Estimates, from a fitted model

For each compound: ML-estimated volume per atom [Å³]; ML-estimated bulk modulus K [GPa]; ML-estimated room-temperature thermal conductivity [W/(m K)]; ML-estimated shear modulus [GPa]
AsGePr | 23, 85, 4.37, 45
Tl4EuSe3 | 29, 32.0, 0.65, 15
KAg(CO)2 | 16.3, 29.6, 1.53, 13
AlSbF9N3 | 15.4, 15.5, 1.55, 11
Al7H6PdClN5 | 11.6, 77, 5.0, 46
CuGe3H5SBrN3 | 14.9, 24.7, 1.69, 15
K2Li2SiO4 | 13.0, 56, 1.67, 30
ScP2H4CsO7 | 13.3, 29.4, 1.70, 18
KAl2Ga2PN6 | 11.8, 154, 6.2, 90
Na8Mn6Fe8O21 | 11.3, 113, 4.89, 52
HfAl0.9Ga0.1 | 18.7, 121, 19.1, 79
CsSr4Fe3O9 | 15.4, 98, 2.70, 43
LaRbTe2O8 | 15.3, 72, 2.13, 34
P6Fe4Ni3S24 | 20, 31.5, 2.60, 20
O5In4Pd2 | 14.1, 148, 7.1, 49
TbInGe2 | 22, 69, 19.7, 32
TbSmO3 | 14.5, 150, 2.00, 71
V3SbGa | 15.7, 127, 4.90, 62
Cu2SnH0.1Se3F1.9 | 19.8, 42.9, 1.07, 17
LiGe2H3O6 | 10.5, 43.9, 2.57, 24
Li3Ta2O6 | 10.4, 110, 3.21, 72
CoAsH4SbO4 | 11.7, 34.5, 1.43, 17
VH6PO2 | 9.6, 24.7, 2.25, 15
ZrSi3C2P2O9 | 16.3, 63, 6.3, 32